Machine-learning estimates, not calculations

Compound	Method	Remark	Work of interfacial separation [J m⁻²]
RbNdSe2(10-11) with a body-centered cubic W(111) overlayer	ML-estimated r²SCAN+rVV10	this method failed a lab check: work of separation	1.36
LaCu2(0001) with a V2GaC(0001) overlayer	ML-estimated r²SCAN+rVV10	-	3.79
t-HfO2(001) with a SrSn2As2(0001) overlayer	ML-estimated r²SCAN+rVV10	this method failed a lab check: work of separation	0.41
Al(111) with a LaGa2(0001) overlayer	ML-estimated r²SCAN+rVV10	-	2.12